Machine-learning estimates, not calculations

WSe2 (P63/mmc), S migration by the interstitial mechanism, bulk 2H, charge -2; ML-hybrid DFT (HSE06); migration barrier: 1.36 eV
low quartz (SiO2), C–Te complex (C_{Si}–Te_{O}); ML-estimated hybrid DFT (HSE06) (remark: shallow levels aren't counted); (0/2-) level relative to the valence band maximum: 7.03 eV
monoclinic ZrO2, S–Na complex (S_{O}–Na_{i}); ML-hybrid DFT (HSE06); binding energy of the complex (neutral defects, energy released on pairing): 0.3 eV
zircon-type HfSiO4, migration of the Ba interstitial, 2+ charge state; ML-estimated DFT (r2SCAN); migration barrier: 0.66 eV
α-quartz GeO2 (P3121), Ga on Ge's site next to Mg on Ge's site; ML-hybrid DFT (HSE06) (remark: shallow levels aren't counted); (2-/3-) level relative to the valence band maximum: 4.26 eV
monoclinic HfZrO4 (Pc), B–N complex (B_{Zr}–N_{O}), alloy in an ordered configuration; estimated hybrid DFT (HSE06); binding energy of the complex (B_{Zr}′ + N_{O}^{••} -> (B_{Zr}–N_{O})^{•}, energy released on pairing): 2.16 eV
rutile SnO2, As–Ta complex (As_{Sn}–Ta_{Sn}); ML-predicted hybrid DFT (HSE06); binding energy of the complex (As_{Sn}^{•} + Ta_{Sn}^{•} -> (As_{Sn}–Ta_{Sn})^{••}, energy released on pairing): -0.2 eV
zinc-blende InP, Ga–vacancy complex (Ga_{P}–Va_{In}); ML-hybrid DFT (HSE06) (remark: shallow levels aren't counted); (2+/+) level relative to the valence band maximum: 0.28 eV
β-Si3N4 (P63/m), O–Na complex (O_{N}–Na_{i}); ML-estimated hybrid DFT (HSE06) (remark: shallow levels aren't counted); (0/2-) level relative to the valence band maximum: 4.44 eV
zinc-blende GaSb, migration of the La interstitial, 3+ charge state; surrogate DFT (r2SCAN); migration barrier: 1.3 eV
β-Ga2O3, Li–vacancy complex (Li_{Ga}–Va_{Ga}); ML-estimated hybrid DFT (HSE06); binding energy of the complex (Li_{Ga}′′ + Va_{Ga}^{•} -> (Li_{Ga}–Va_{Ga})′, energy released on pairing): 1.05 eV
zinc-blende ZnSe, Ca–W complex (Ca_{Zn}–W_{Zn}); estimated hybrid DFT (HSE06); binding energy of the complex (Ca_{Zn}^{×} + W_{Zn}′ -> (Ca_{Zn}–W_{Zn})′, energy released on pairing): 0.07 eV
rutile TiO2 (P42/mnm), Ga on Ti's site next to Si on Ti's site; surrogate hybrid DFT (HSE06) (remark: shallow levels aren't counted); (0/-) level relative to the valence band maximum: 0.46 eV
monoclinic HfO2, vacancy-mediated As diffusion on the Hf sublattice, 3- charge state; surrogate hybrid DFT (HSE06); migration barrier: 3.74 eV
fluorite-type CaF2, vacancy-mediated Mo diffusion on the Ca sublattice, 2- charge state; estimated DFT (r2SCAN); migration barrier: 2.3 eV
hexagonal La2O3, Al–Li complex (Al_{La}–Li_{i}); ML-hybrid DFT (HSE06) (remark: shallow levels aren't counted); (0/-) level relative to the valence band maximum: 5.01 eV
α-Al2O3 (R-3c), Be on Al's site next to Nb on Al's site; estimated hybrid DFT (HSE06); binding energy of the complex (Be_{Al}′ + Nb_{Al}′′ -> (Be_{Al}–Nb_{Al})′′′, energy released on pairing): -0.49 eV
alpha-SnO (P4/nmm), Si on Sn's site next to interstitial Cr; ML-hybrid DFT (HSE06); binding energy of the complex (Si_{Sn}^{×} + Cr_{i}^{••} -> (Si_{Sn}–Cr_{i})^{••}, energy released on pairing): 0.54 eV
sinoite (Si2N2O), Be–H complex (Be_{Si}–H_{i}); estimated hybrid DFT (HSE06); binding energy of the complex (neutral defects, energy released on pairing): 5.35 eV
rhombohedral LaAlO3, Re–Ni complex (Re_{Al}–Ni_{i}); ML-estimated hybrid DFT (HSE06) (remark: shallow levels aren't counted); (4+/3+) level's depth below the conduction band minimum: 3.23 eV
rock-salt TiC, vacancy-mediated Re diffusion on the C sublattice; ML-estimated DFT (r2SCAN); migration barrier: 4.52 eV
bixbyite Sc2O3, Ca–N complex (Ca_{Sc}–N_{O}); ML-predicted hybrid DFT (HSE06) (remark: shallow levels aren't counted); (-/2-) level relative to the valence band maximum: 2.7 eV
wurtzite GaN (P63mc), F–Ga complex (F_{N}–Ga_{i}); surrogate hybrid DFT (HSE06) (remark: shallow levels aren't counted); (5+/3+) level relative to the valence band maximum: 0.61 eV
cubic BAs (F-43m), Y–Cu complex (Y_{B}–Cu_{i}); ML-estimated hybrid DFT (HSE06); binding energy of the complex (Fermi energy at the valence band edge, energy released on pairing): 0.41 eV